Machine-learning estimates, not calculations

| Compound | Symmetry | Case | Functional | Remark | Result |
|---|---|---|---|---|---|
| 4H-SiC | P63mc | 1NN complex of one Bi atom in place of a host C atom with Zn substituting for C | ML-HSE06 | - | binding energy (positive if they attract) (Bi_C(+1) + Zn_C(+1) → Bi_C–Zn_C(+2)) 0.55 eV |
| Al2O3 | R-3c | Sb migration by the interstitial mechanism, corundum, charge +3 | ML-estimated r2SCAN | - | long-range migration barrier 3.03 eV |
| wurtzite GaN | P63mc | first-neighbour pair formed by the Li_i defect and O occupying one N site | surrogate HSE06 | shallow levels aren't counted | transition level above valence band (+2/0) 3.09 eV |
| monoclinic HfO2 | - | Li_Hf substitutional defect adjacent to S occupying one O site | ML-predicted HSE06 | shallow levels aren't counted | thermodynamic charge transition level (+3/+1) from the valence band 1.88 eV |
| monoclinic ZrO2 | P21/c | one Ba atom in place of a host Zr atom paired with Ti occupying one Zr site at nearest-neighbour distance | surrogate HSE06 | - | binding energy (positive if they attract) (between neutral defects) 1.01 eV |
| α-quartz SiO2 | - | N_O substitution beside Al replacing a Si atom | estimated HSE06 | - | complex binding energy for total charge -1 -0.15 eV |